Learned estimates of DFT results (not calculations)

1. interface of InSb with In0.5625Al0.4375As0.75Sb0.25, pseudomorphic on InP(001): ML-HSE06 with spin–orbit coupling (remark: this method failed a lab check) conduction band discontinuity ΔEc (positive if higher in In0.5625Al0.4375As0.75Sb0.25) 0.09 eV
2. In0.875Al0.125As0.0625P0.9375/In0.4375Al0.5625As0.4375Sb0.5625 on InP(001): ML-HSE06 with spin–orbit coupling (remark: this method failed a lab check) conduction band discontinuity ΔEc (positive if higher in In0.4375Al0.5625As0.4375Sb0.5625) 0.46 eV
3. interface of InGaSb (In fraction 0.3125) with AlAsSb (Sb fraction 0.9375), pseudomorphic on GaSb(001): ML-HSE06 with spin–orbit coupling (remark: this method failed a lab check) conduction band discontinuity ΔEc (positive if higher in AlAs0.0625Sb0.9375) 0.56 eV
4. interface of AlAs with AlGaP (Al fraction 0.8125), pseudomorphic on GaAs(001): ML-HSE06 with spin–orbit coupling (remark: this method failed a lab check) conduction band discontinuity ΔEc (positive if higher in Al0.8125Ga0.1875P) -0.35 eV
5. interface of Hg0.375Zn0.625S0.625Se0.375 with InGaAs (In fraction 0.4375), pseudomorphic on InP(110): ML-HSE06 with spin–orbit coupling (remark: this method failed a lab check) conduction band discontinuity ΔEc (positive if higher in In0.4375Ga0.5625As) 0.14 eV
6. interface of InGaAs (In fraction 0.625) with In0.9375Ga0.0625As0.25P0.75, pseudomorphic on InP(001): ML-HSE06 with spin–orbit coupling (remark: this method failed a lab check) conduction band discontinuity ΔEc (positive if higher in In0.9375Ga0.0625As0.25P0.75) 0.26 eV
7. interface of ZnS0.375Se0.3125Te0.3125 with Al0.4375Ga0.5625As0.25P0.75, pseudomorphic on GaAs(001): ML-HSE06 with spin–orbit coupling (remark: this method failed a lab check) conduction band discontinuity ΔEc (positive if higher in Al0.4375Ga0.5625As0.25P0.75) -0.08 eV
8. interface of InAlSb (In fraction 0.625) with InAlSb (In fraction 0.75), pseudomorphic on InP(001): ML-HSE06 with spin–orbit coupling (remark: this method failed a lab check) conduction band discontinuity ΔEc (positive if higher in In0.75Al0.25Sb) -0.12 eV
9. interface of GaAsP (P fraction 0.625) with Al0.0625Ga0.9375As0.75P0.25, pseudomorphic on In0.55Ga0.45As(001): ML-HSE06 with spin–orbit coupling (remark: this method failed a lab check) conduction band discontinuity ΔEc (positive if higher in Al0.0625Ga0.9375As0.75P0.25) -0.04 eV
10. interface of In0.4375Al0.1875Ga0.375P with In0.3125Al0.3125Ga0.375As, pseudomorphic on AlAs0.3125P0.6875(001): ML-HSE06 with spin–orbit coupling (remark: this method failed a lab check) conduction band discontinuity ΔEc (positive if higher in In0.3125Al0.3125Ga0.375As) -0.17 eV
11. interface of In0.875Ga0.125As0.4375P0.5625 with GaSb, pseudomorphic on In0.5625Al0.4375As(001): ML-HSE06 with spin–orbit coupling (remark: this method failed a lab check) conduction band discontinuity ΔEc (positive if higher in GaSb) 0.76 eV
12. In0.3125Ga0.6875As0.1875Sb0.8125/In0.25Al0.75As0.5Sb0.5 on In0.375Al0.625As(001): ML-HSE06 with spin–orbit coupling (remark: this method failed a lab check) conduction band discontinuity ΔEc (positive if higher in In0.25Al0.75As0.5Sb0.5) 0.28 eV
13. interface of AlGaAs (Al fraction 0.4375) with AlAs, pseudomorphic on InP(001): ML-HSE06 with spin–orbit coupling (remark: this method failed a lab check) conduction band discontinuity ΔEc (positive if higher in AlAs) -0.05 eV
14. Si0.15625Ge0.84375/Si0.90625Ge0.09375 on Si0.5Ge0.5(001): ML-HSE06 with spin–orbit coupling (remark: this method failed a lab check) conduction band discontinuity ΔEc (positive if higher in Si0.90625Ge0.09375) -0.56 eV
15. In0.9375Ga0.0625As/In0.9375Ga0.0625As0.4375P0.5625 on GaP(001): ML-HSE06 with spin–orbit coupling (remark: this method failed a lab check) conduction band discontinuity ΔEc (positive if higher in In0.9375Ga0.0625As0.4375P0.5625) 0.26 eV
16. interface of ZnCdSe (Zn fraction 0.125) with AlAsSb (Sb fraction 0.875), pseudomorphic on InP(001): ML-HSE06 with spin–orbit coupling (remark: this method failed a lab check) conduction band discontinuity ΔEc (positive if higher in AlAs0.125Sb0.875) 1.03 eV
17. interface of InAs with InGaSb (In fraction 0.5), pseudomorphic on InP(001): ML-HSE06 with spin–orbit coupling (remark: this method failed a lab check) conduction band discontinuity ΔEc (positive if higher in In0.5Ga0.5Sb) 0.79 eV
18. interface of In0.5Al0.4375Ga0.0625As with In0.4375Ga0.5625As0.4375P0.5625, pseudomorphic on GaAs(001): ML-HSE06 with spin–orbit coupling (remark: this method failed a lab check) conduction band discontinuity ΔEc (positive if higher in In0.4375Ga0.5625As0.4375P0.5625) -0.08 eV
19. interface of In0.0625Ga0.9375As0.75P0.25 with In0.875Al0.125As0.1875P0.8125, pseudomorphic on GaAs(001): ML-HSE06 with spin–orbit coupling (remark: this method failed a lab check) conduction band discontinuity ΔEc (positive if higher in In0.875Al0.125As0.1875P0.8125) -0.11 eV
20. AlAs0.5625Sb0.4375/Hg0.25Zn0.625Cd0.125S0.5Te0.5 on GaSb(001): ML-HSE06 with spin–orbit coupling (remark: this method failed a lab check) conduction band discontinuity ΔEc (positive if higher in Hg0.25Zn0.625Cd0.125S0.5Te0.5) -0.52 eV
21. AlP/In0.9375Ga0.0625As0.9375Sb0.0625 on GaSb(110): ML-HSE06 with spin–orbit coupling (remark: this method failed a lab check) conduction band discontinuity ΔEc (positive if higher in In0.9375Ga0.0625As0.9375Sb0.0625) -0.40 eV
22. interface of InGaAs (In fraction 0.6875) with In0.5625Al0.125Ga0.3125As, pseudomorphic on InAs0.156P0.844(001): ML-HSE06 with spin–orbit coupling (remark: this method failed a lab check) conduction band discontinuity ΔEc (positive if higher in In0.5625Al0.125Ga0.3125As) 0.19 eV
23. interface of Al0.5625Ga0.4375As0.1875P0.8125 with In0.3125Al0.6875As0.125P0.875, pseudomorphic on GaAs(001): ML-HSE06 with spin–orbit coupling (remark: this method failed a lab check) conduction band discontinuity ΔEc (positive if higher in In0.3125Al0.6875As0.125P0.875) 0.06 eV
24. interface of MgSeTe (Te fraction 0.75) with HgCdTe (Hg fraction 0.125), pseudomorphic on GaSb(110): ML-HSE06 with spin–orbit coupling (remark: this method failed a lab check) conduction band discontinuity ΔEc (positive if higher in Hg0.125Cd0.875Te) -0.85 eV